Mg2Co5ZnB2 [P4/mbm]
functional: ML-r2SCAN
charge-current spin polarization Pj: 23 %

Y20MnNi24Pt3 [Cmmm]
functional: ML-r2SCAN
charge-current spin polarization Pj: 7 %

Eu2Ru5Al4 [Fmmm]
functional: ML-r2SCAN
charge-current spin polarization Pj: -21 %

La6CoMn2 [R-3m]
functional: ML-r2SCAN
charge-current spin polarization Pj: 8 %

Sc5Ir4Pd [P4/mmm]
functional: ML-r2SCAN
charge-current spin polarization Pj: 9 %

SrCoZnP [P4/nmm]
functional: ML-r2SCAN
charge-current spin polarization Pj: 7 %

Ba8Zr7ScIr2Au [Pmma]
functional: ML-r2SCAN
charge-current spin polarization Pj: 0 %

Ce6Zn23Ga2Ge8 [I4/mmm]
functional: ML-r2SCAN
charge-current spin polarization Pj: -25 %

Sr3LaW2Mo9 [P-3m1]
functional: ML-r2SCAN
charge-current spin polarization Pj: 0 %

Ni3GeSe4 [P-43m]
functional: ML-r2SCAN
charge-current spin polarization Pj: 11 %

Cr6FeRu5 [Immm]
functional: ML-r2SCAN
charge-current spin polarization Pj: 18 %

Ir2Sn [Pnma]
functional: ML-r2SCAN
charge-current spin polarization Pj: 25 %

Ta6Nb4Fe9Co6Si20 [P3m1]
functional: ML-r2SCAN
charge-current spin polarization Pj: -2 %

Zr3SbMn8 [Ama2]
functional: ML-r2SCAN
charge-current spin polarization Pj: 5 %

NpB [C2221]
functional: ML-r2SCAN
charge-current spin polarization Pj: -22 %

Y3Mg8Sc2Ir [Amm2]
functional: ML-r2SCAN
charge-current spin polarization Pj: 0 %

Nb3Ni8Pt [R3m]
functional: ML-r2SCAN
charge-current spin polarization Pj: 3 %

CuBeS2 [P-4m2]
functional: ML-r2SCAN
charge-current spin polarization Pj: -14 %

Fe6Mn2Ga [Immm]
functional: ML-r2SCAN
charge-current spin polarization Pj: 67 %

Ti3Rh8Ni [R3m]
functional: ML-r2SCAN
charge-current spin polarization Pj: 0 %

Zr7Sc4VSn4C4 [P2/m]
functional: ML-r2SCAN
charge-current spin polarization Pj: -6 %

Hf12ZnFe3Sn4Ir2 [I-4m2]
functional: ML-r2SCAN
charge-current spin polarization Pj: 9 %

La5Ni2In [I4/mcm]
functional: ML-r2SCAN
charge-current spin polarization Pj: -3 %

VRu4Cu10Ge5 [C2/c]
functional: ML-r2SCAN
charge-current spin polarization Pj: 4 %

VMn9Al2 [P4/mmm]
functional: ML-r2SCAN
charge-current spin polarization Pj: 28 %

Y2Zr8Ti9Sn12Ir3 [R-3m]
functional: ML-r2SCAN
charge-current spin polarization Pj: 5 %

CoGaTaS5 [Pnma]
functional: ML-r²SCAN+rVV10
charge-current spin polarization Pj: 3 %

Hf3CuZn3 [Imm2]
functional: ML-r2SCAN
charge-current spin polarization Pj: 6 %

CeHfCo2 [P4/mmm]
functional: ML-r2SCAN
charge-current spin polarization Pj: 20 %

V2CrSi8Ni6Pt16 [Imm2]
functional: ML-r2SCAN
charge-current spin polarization Pj: -3 %

V3Ga5Fe6Re3Rh [P-3m1]
functional: ML-r2SCAN
charge-current spin polarization Pj: 7 %

Ba3Co5Bi4Pt10 [Pmm2]
functional: ML-r2SCAN
charge-current spin polarization Pj: 28 %